Estimates from a network trained on simulations for known or invented materials (not calculations):

| crystal | symmetry | system | method | remark | result |
|---|---|---|---|---|---|
| Y$_{2}$AgPO$_{2}$ | No. 194 | (0001)-oriented surface | ML-DFT (r2SCAN) | - | E$_{surf}$ 1.04 J m-2 |
| amorphous Y38Nb31Hf27Si4 oxide | - | - | ML-r2SCAN with HSE06's shift | a learned potential made the glass; this method failed a lab check | predicted Tauc band gap 4.52 eV |
| La$_{3}$Mn$_{3}$ZnPdRh | No. 2 | - | ML-DFT (r2SCAN) | - | plasma frequency ω$_{p}$ 1.77 eV |
| face-centered cubic Zn | - | dilute Sn impurity | ML-DFT (r2SCAN) | - | E$_{sol}$ relative to the pure solute element 0.84 eV |
| Pd$_{3}$Pb contact to SiGe(110) | - | - | ML-r2SCAN with HSE06 band edges | this method failed a lab check | Schottky barrier to the conduction band 0.75 eV |
| Sr$_{2}$Zr$_{7}$O$_{16}$ | No. 8 | Os$_{Zr}$, in the growth that favours it most | ML-r2SCAN with HSE06 band edges | further charges may be stable | formation energy with the Fermi level at midgap 1.50 eV |
| Hf2Rh5PdB | Cm | - | ML-r2SCAN, quasi-harmonic to first order | - | mean linear thermal expansion coefficient at 300 K from r2SCAN 8.2 ppm/K |
| CaOs$_{6}$Si$_{4}$ | No. 187 | - | ML-DFT (r2SCAN) | - | predicted electronic band gap 0.00 eV |
| a-Zn–Al–B–O (19.3 at.% Zn, 18.9 at.% Al, 5.7 at.% B and 56.1 at.% O) | - | - | ML-r2SCAN+rVV10 | a learned potential made the glass | mass density 3.93 g/cm³ |
| ScGaO$_{3}$ | No. 148 | (10$\bar{1}$7)-oriented surface | ML-DFT (r2SCAN) | - | E$_{surf}$ 1.34 J m-2 |
| Zn$_{0.75}$Mg$_{0.25}$Se$_{0.25}$Te$_{0.75}$–Ga$_{0.625}$Al$_{0.375}$Sb heterointerface, coherently strained to (001)-oriented GaSb | - | - | ML-HSE06 + spin-orbit coupling | this method failed a lab check | valence band offset of Zn$_{0.75}$Mg$_{0.25}$Se$_{0.25}$Te$_{0.75}$ with respect to Al$_{0.375}$Ga$_{0.625}$Sb -0.90 eV |
| a-Sn–Al–Si–Zn–O (18 at.% Sn, 8.5 at.% Al, 7.1 at.% Si, 1.8 at.% Zn and 64.7 at.% O) | - | - | ML-DFT (r2SCAN) | a learned potential made the glass | low-frequency dielectric constant 10.9 |